Provenance: each value below was estimated by a machine-learned model emulating the named method, and none was calculated or measured. Some random noise has been added.

Checked the surrogate HSE06 hybrid DFT binding energy (positive if they attract) (between neutral defects) for an As-for-Te substitution neighboring a missing Cd atom in cadmium telluride (CdTe) and got -0.4 eV.
For a monovacancy with one As and two Be substituted in its first shell in α-germanium, the surrogate HSE06 hybrid DFT total binding energy (energy released on assembling the neutral cluster from isolated neutral defects) is 2.7 eV.
If you need the best-site segregation energy for an interface between PdSi (MnP type) and Si(110) containing an extra Cr atom between lattice sites (remark: an idealized interface), surrogate r2SCAN meta-GGA gives -1.1 eV.
Note that the surrogate HSE06 hybrid DFT Eb (neutral pair from neutral constituents, > 0 is attractive) for a platinum interstitial paired with boron at the zinc position in cubic zinc sulfide is about 2.2 eV.
According to surrogate HSE06 hybrid DFT, the binding energy (positive if bound) for neutral pair from neutral constituents for a Sb dopant on a Ga site next to a Zn interstitial defect (Sb_Ga–Zn_i) in gallium(III) nitride equals -0.13 eV.
If you need the relaxed work of separation for the Ir(111)/O-terminated PtCoO₂(0001) (delafossite structure) interface with 4.2e14 atoms/cm² of H (remark: not checked against measurements), surrogate r2SCAN meta-GGA gives 1.2 J m-2.
Going by surrogate HSE06 hybrid DFT, the binding energy (positive if bound) for neutral pair from neutral constituents for an Y_Cd-Ruᵢ pair in CdTe should be 1.14 eV.
Our surrogate r2SCAN meta-GGA estimate of the best-site segregation energy (interface minus semiconductor interior) for the Hf interstitial at the interface of SiGe(100) with an overlayer of V₃Si (remark: an idealized interface) is -2.97 eV.
For a system consisting of the cobalt interstitial neighboring a manganese-on-germanium substitution in zinc-blende Si0.5Ge0.5 (alloy in an ordered configuration), the surrogate HSE06 hybrid DFT E_b (neutral defects, positive = bound) is 2.18 eV.
The association energy (neutral pair from neutral constituents, > 0 is attractive) for interstitial Fe next to interstitial Mn in β-Ga2O3 (C2/m), according to surrogate HSE06 hybrid DFT, is about 0.8 eV.
According to surrogate HSE06 hybrid DFT, the binding energy (positive if they attract) (between neutral defects) for the indium-molybdenum pair (In_Ga–Mo_Ga) in beta-Ga2O3 equals 0.3 eV.
Note on the Pb(111)-on-Ti-terminated Ti₅Si₃(101̄1) (Mn5Si3 structure) interface carrying 1.1e15 atoms/cm² of N (remark: this method has passed no lab check, and failed one on pairs that react): separation energy per unit area (after relaxation, impurity kept on the side that minimizes the energy) with surrogate r2SCAN+rVV10 is 0.80 J m-2.
For substitutional Mg on the Si site placed at the VIr (relaxed from COD 2310206)-on-Si(100) interface (remark: an idealized interface), the dopant segregation energy (positive if the dopant prefers the semiconductor interior to every interface site) at the surrogate r2SCAN meta-GGA level of theory is -3.7 eV.
Surrogate r2SCAN+rVV10 predicts the film-substrate work of separation (including relaxation, with the impurity remaining on the surface where it is more stable) for TiN(001)/YTaO₄(010) (M′-fergusonite structure) with 0.17 ML of S between film and substrate (remark: this method failed a lab check: a work of adhesion's change between two substrates) to be 0.37 J m-2.
With the surrogate r2SCAN+rVV10 functional, the interfacial work of separation for an overlayer of Be(0001) on KBr(110) (rock salt structure) with 7.2e14 atoms/cm² of B at the buried interface (remark: this method failed a lab check: a work of adhesion's change between two substrates) works out to about 0.22 J m-2.
Our surrogate HSE06 hybrid DFT estimate of the binding energy (positive if they attract) (between neutral defects) for a vacant oxygen site next to silicon on the titanium site in rutile titanium dioxide is 0.8 eV.
Surrogate r2SCAN meta-GGA puts the interface segregation energy (lowest-energy interface site minus semiconductor bulk site) for an interstitial Mo atom at the Mo/Si(100) interface (remark: an idealized interface) at about -2.16 eV.
